SeRh2Zn [I4/mmm], (112) surface; ML-RPBE; RPBE-calculated hydrogen adsorption energy ΔE_H*: -0.30 eV
tetragonal Fe2Sr3O6 [I4/mmm, #139], (001) surface plane; an ML model of the study of adsorption in HSE06 (starting from r²SCAN's structures); adsorption energy E_ads of OH calculated with the HSE06 hybrid functional: 1.51 eV